barium zinc tin oxide BaZn₂Sn₂O₇ (#139), (100) surface plane, from the bulk band edges by ML-HSE06 -> VBM depth below vacuum 6.27 eV
rubidium neodymium tungsten oxide RbNdW₂O₈ (#12), (31-1) surface plane, from the bulk band edges by ML-r2SCAN (remark: 4f levels left out) -> VBM depth below vacuum 7.12 eV
mullite-type Bi₂Al₄O₉, (100) surface plane, from the bulk band edges by ML-HSE06 -> VBM depth below vacuum 5.62 eV
barium copper fluoride Ba₂CuF₆ (#64), (100) surface plane, from the bulk band edges by ML-r2SCAN -> VBM depth below vacuum 6.87 eV
SrCdO2 (Pnma), (001) surface, from the bulk band edges by ML-r2SCAN -> VBM depth below vacuum 5.76 eV
MgBH₃ (#62), (021) surface plane, from the bulk band edges by ML-r2SCAN -> VBM depth below vacuum 5.57 eV
barium calcium selenide BaCa₄Se₅ (#12), (010) surface plane, from the bulk band edges by ML-r2SCAN+rVV10 -> VBM depth below vacuum 4.69 eV
BaPdTe (P63/mmc), (10-12) surface, from the bulk band edges by ML-r2SCAN+rVV10 -> VBM depth below vacuum 3.00 eV
GaBCO (#186), (11-20) surface plane, from the bulk band edges by ML-r2SCAN -> VBM depth below vacuum 5.34 eV
strontium hafnium nitride Sr₄HfN₄ (#47), (100) surface plane, from the bulk band edges by ML-HSE06 -> VBM depth below vacuum 2.24 eV
Ba₂(NO₃)(OH)₃ (#189), (20-21) surface plane, from the bulk band edges by ML-r2SCAN -> VBM depth below vacuum 5.59 eV
yttrium rhodium osmium sulfide YRhOsS₅ (#12), (20-1) surface plane, from the bulk band edges by ML-HSE06 -> VBM depth below vacuum 5.65 eV